Properties predicted by machine learning for known or invented materials (not calculations):

When PbTiO3/KNbO3 on KTaO3(001) is calculated with an ML model of a dielectric-dependent hybrid + spin-orbit coupling (remark: this method failed a lab check), the hole barrier from the first layer into the second is 0.98 eV.